Predictions of a model fitted to DFT for real and hypothetical materials (not simulated directly).

When Pm-3n V3Sn(111) on P3121 BiPO4(10-10) is calculated with ML-r2SCAN+rVV10 with HSE06 band edges (remark: this method failed a lab check), the n-type barrier height is 1.82 eV.

We ran ML-r²SCAN on the ZrNbPt (100) surface in Pnma, #62 and found that its work function Φ is 3.51 eV.

We ran ML-r2SCAN+rVV10 with HSE06 band edges on F-43m ZnS(110) on Pnma CaSc2O4(100) and found that its barrier height for holes going from ZnS to CaSc2O4 is 0.66 eV.

When Cu2GeSe3(010) grown on LiZnP(110) is calculated with ML-r2SCAN+rVV10 with HSE06 band edges, the barrier height for holes going from Cu2GeSe3 to LiZnP is 0.19 eV.